Estimates from a network trained on simulations for real and hypothetical materials

[ML-r²SCAN+U, with HSE06's ε∞] rhombohedral HgMnTe₃O₁₂ [R3̄, #148]: static permittivity = 12.7
[ML-r²SCAN+U and HSE06] Al2Be2FeHf2O10 [P21/c]: static permittivity = 13.8